Output of a DFT surrogate for real and hypothetical materials.

- Mg5CaO6 in C2/m, (131) surface, from the bulk band edges: ML-r2SCAN meta-GGA CBM depth below vacuum -0.20 eV